Surrogate-model predictions

According to ML-estimated HSE06, Ta on Al's site next to Ta on Al's site in wurtzite AlN (P63mc) has an E$_{bind}$ (Fermi level in the middle of the gap, isolated defects minus complex) of -1.22 eV.
At the ML-estimated HSE06 level, Y substituting for Ca neighboring P substituting for Ca (Y$_\text{Ca}$–P$_\text{Ca}$) in fluorite calcium fluoride shows an E$_{bind}$ (P$_\text{Ca}^{-}$ + Y$_\text{Ca}^{+}$ -> (P$_\text{Ca}$-Y$_\text{Ca}$)$^{0}$, isolated defects minus complex) of 0.71 eV.
At the estimated HSE06 level, In substituting for Ga neighboring B substituting for Ga (In$_\text{Ga}$–B$_\text{Ga}$) in beta-gallium oxide (C2/m, No. 12) shows an E$_{bind}$ (Fermi level at the host's own trapped hole's level, isolated defects minus complex) of 0.16 eV.
According to estimated HSE06, a vacancy on the O sublattice neighboring Cd substituting for Hf (V$_\text{O}$–Cd$_\text{Hf}$) in monoclinic hafnium oxide has an E$_{bind}$ (neutral defects, isolated defects minus complex) of 7.31 eV.
According to estimated HSE06, In substituting for Al neighboring Ga substituting for As (In$_\text{Al}$–Ga$_\text{As}$) in B3 aluminum arsenide has an E$_{bind}$ (Ga$_\text{As}^{-}$ + In$_\text{Al}^{0}$ -> (Ga$_\text{As}$-In$_\text{Al}$)$^{-}$, isolated defects minus complex) of 0.21 eV.
According to surrogate r2SCAN, Co migration by the interstitial mechanism in LiTaO3 (R3c) (rhombohedral, charge +1) has a migration barrier of 1.39 eV.
At the ML-predicted HSE06 level, Se on O's site next to interstitial Co in InGaZnO4 (P2/m) (an ordered alloy) shows an E$_{bind}$ (Se$_\text{O}^{2+}$ + Co$_\text{i}^{2+}$ -> (Se$_\text{O}$-Co$_\text{i}$)$^{4+}$, isolated defects minus complex) of -0.93 eV.
According to estimated r2SCAN, interstitial Co (Co$_\text{i}$) diffusion in 4H-silicon carbide (q=-1) has a migration barrier of 1.87 eV.